Surrogate-model predictions

Q: What does ML-estimated HSE06 give for a pair made of a Se-on-Si substitution and a Sn-on-Si substitution (Se_Si–Sn_Si) in 3C-SiC [F-43m]?
A: The binding energy (neutral pair from neutral constituents, energy released on pairing) is -0.02 eV.